Predictions of a model fitted to DFT for materials that may not exist (not calculations):

We ran ML-r2SCAN + SOC on Rb$_{2}$MgPH [P2$_{1}$] and found that its CB spin splitting is 0.0 meV.

When an In$_{0.4375}$Al$_{0.5625}$As/AlSb heterostructure, pseudomorphic on InP(001) is calculated with ML-HSE06 + SOC, the estimated band gap of the first layer is 1.51 eV.

When FeIr$_{4}$Al$_{3}$ [P4/mmm] is calculated with ML-r²SCAN, the density of states at the Fermi energy is 0.255 per eV per atom.

We ran ML-r2SCAN+rVV10 on a neutral O vacancy (VO) in Ba$_{6}$LuO$_{7}$ [R$\bar{3}$] and found that its net moment change per monovacancy (ΔM$_{vac}$) is 0.005 Bohr magnetons.

When N14H24Cu2O18 [P-1] is calculated with ML-r2SCAN+rVV10 shifted to the HSE06 gap, the n at 589 nm is 1.79.

When the rutile-type RuO$_{2}$(100)/tetragonal CuInS$_{2}$(110) interface is calculated with ML-r2SCAN+rVV10, the shortest interatomic distance across the interface is 2.02 Å.

We ran ML-r2SCAN+rVV10 on La$_{3}$TiAs [Cmcm] and found that its magnetization M is 0.001 μB per atom.

We ran ML-r²SCAN on CuRuF6 [P-31c] and found that its hole effective mass in the ab plane is 7.5 m0.

We ran ML-r2SCAN+rVV10 and r2SCAN on ordered ZnTe$_{0.25}$Se$_{0.75}$ [P$\bar{4}$3m] and found that its maximum longitudinal piezoelectric modulus e is 0.01 C m⁻².

When HgC$_{4}$N$_{3}$H$_{5}$Br$_{2}$ [P2$_{1}$/m] is calculated with ML-r2SCAN+rVV10 shifted to the HSE06 gap, the birefringence at 589 nm is 0.27.

We ran ML-r2SCAN+rVV10 on K2TlCuCl6 [No. 87] and found that its magnetization M is 0.000 μB per atom.

When Bi$_{3}$S$_{2}$ [R32] is calculated with ML-r²SCAN, the ε$_{2}$ at 1.25 eV excluding the intraband (Drude) term is 15.4.

When Cs$_{3}$PaU$_{2}$O$_{9}$ [P$\bar{3}$m1] is calculated with ML-r²SCAN, the energy of the next same-spin conduction band above the lowest conduction band is 0.00 eV.

We ran ML-r²SCAN on CaAlGaPt$_{2}$ [P4/mmm] and found that its mean ε2 over 800–2500 nm (interband only, no Drude term) is 35.7.

We ran ML-r2SCAN+rVV10 with HSE06 band edges on a Ba substitutional on Rb (BaRb) in Rb$_{4}$PoSe [P4/mmm] (under the most favorable growth conditions for the defect) (remark: further charges may be stable) and found that its formation energy at the VBM for charge state 0 is 0.65 eV.

When LiTl2PF6 [Fm-3m] is calculated with ML-r2SCAN+U shifted to the HSE06 gap, the E$_{onset}$ (direct absorption, α = 1/μm) is 4.56 eV.